Values estimated by a neural network for possibly hypothetical materials:

Al2Ga4La3(100) surface (space group C2/m) by ML-r²SCAN -> surface energy 1.26 J/m²
AgSc2Zn6(10-12) surface (space group P6/mmm) by ML-r²SCAN -> surface energy 1.29 J/m²
N4Ti2Zr(31-2) surface (space group C2/m) by ML-r²SCAN -> surface energy 1.24 J/m²
Co2Fe5Si(100) surface (space group P4/mmm) by ML-r²SCAN -> surface energy 2.40 J/m²